Estimated by a model fitted to DFT

{"compound": "Pm-3n W(111) on R-3m Bi2Te2S(0001)", "method": "ML-predicted r2SCAN+rVV10", "remark": "this method failed a lab check: work of separation", "ideal work of separation (W_sep) [J m⁻²]": 2.54}
{"compound": "BeTe(110)/SrNb₂O₆(010) interface", "method": "ML-predicted r2SCAN+rVV10", "ideal work of separation (W_sep) [J m⁻²]": 0.8}
{"compound": "ScAl₃(100)/ZrSi₂(010) interface", "method": "ML-predicted r2SCAN+rVV10", "ideal work of separation (W_sep) [J m⁻²]": 2.92}
{"compound": "CuSe₂(010)/NbRu(101) interface", "method": "ML-predicted r2SCAN+rVV10", "ideal work of separation (W_sep) [J m⁻²]": 3.19}
{"compound": "Pr(0001)/Nb₂O₅(100) interface", "method": "ML-predicted r2SCAN+rVV10", "remark": "this method failed a lab check: work of separation", "ideal work of separation (W_sep) [J m⁻²]": 2.28}
{"compound": "Au(110)/Ba₃SiO₅(001) interface", "method": "ML-predicted r2SCAN+rVV10", "remark": "this method failed a lab check: work of separation", "ideal work of separation (W_sep) [J m⁻²]": 0.92}
{"compound": "RbNdSe₂(0001)/AlSb(111)A interface", "method": "ML-predicted r2SCAN+rVV10", "ideal work of separation (W_sep) [J m⁻²]": 0.37}
{"compound": "Ni₃Si(110)/ZrGe₂(010) interface", "method": "ML-predicted r2SCAN+rVV10", "ideal work of separation (W_sep) [J m⁻²]": 3.88}
{"compound": "VB(010)/PtSn(101̄1) interface", "method": "ML-predicted r2SCAN+rVV10", "ideal work of separation (W_sep) [J m⁻²]": 4}
{"compound": "P4/nmm ZrS(001) on Fm-3m CoSi2(110)", "method": "ML-predicted r2SCAN+rVV10", "ideal work of separation (W_sep) [J m⁻²]": 1.89}
{"compound": "ZrIr₃(110)/Ti₂O(0001) interface", "method": "ML-predicted r2SCAN+rVV10", "ideal work of separation (W_sep) [J m⁻²]": 6.24}
{"compound": "Ti₃AlC₂(0001)/Pd₁₃Te₃(111) interface", "method": "ML-predicted r2SCAN+rVV10", "ideal work of separation (W_sep) [J m⁻²]": 4.67}